Machine-learned estimates follow: all values approximate what the named method would give, and none is a calculation or measurement. Some random noise has been added.

With the surrogate HSE06 functional, the binding energy for the B_i defect in the first coordination shell of O substituting for F in CaF2 (Fm-3m) (remark: all defects neutral) works out to 8.8 eV.
The predicted pair stabilization energy (energy saved by combining two neutral defects into a neutral complex) for InP containing Sb at a site normally held by P and Ti at an interstitial site as nearest neighbours, using surrogate HSE06, is about 0.64 eV.
The predicted neutral-pair binding energy (positive when the pair is more stable than its separate neutral parts) for one N atom in an interstitial position with one Se atom in place of a host O atom as its nearest neighbour in Sc2O3 (Ia-3), using surrogate HSE06, is about 0.63 eV.
Surrogate HSE06 predicts the neutral-state binding energy for a single B atom replacing Sr next to a single Mo atom replacing Sr in tetragonal SrTiO3 to be 0.3 eV.
For the binding energy (neutral pair relative to its separate neutral parts, positive if bound) of bixbyite Sc2O3 with Mn at a site normally held by Sc sitting right next to Ga occupying one Sc site, surrogate HSE06 yields 0.55 eV.
Using surrogate HSE06, we find that the pair binding energy for a defect pair in Y2O3 with Pt substituting for Y next to an interstitial Au atom (remark: all defects neutral) is about 2.5 eV.
Density functional theory with surrogate HSE06 puts the pair binding energy (neutral charge states, negative if unbound) for H occupying one O site immediately neighbouring As on the O sublattice in β-Ga2O3 at about -0.12 eV.
The surrogate HSE06 result for the pair binding energy of Ga2O3 (C2/m) with Hf occupying one Ga site sitting right next to N substituting for O (remark: all defects neutral) is about 2.4 eV.
System: Se occupying one N site immediately neighbouring the Cr_i defect in BN (P63/mmc) (remark: all defects neutral); functional: surrogate HSE06; defect-pair binding energy: 0.2 eV.
Density functional theory with surrogate HSE06 puts the complex binding energy (sum of the two neutral formation energies minus that of the neutral pair) for monoclinic ZrO2 with the Li-on-Zr substitution sitting right next to Li at an interstitial site at 5.1 eV.
For a system consisting of the first-neighbour pair formed by Bi occupying one Al site and Sb on the N sublattice in wurtzite AlN, the surrogate HSE06 defect binding energy (pair and separate parts all uncharged, positive means bound) is about 1.15 eV.
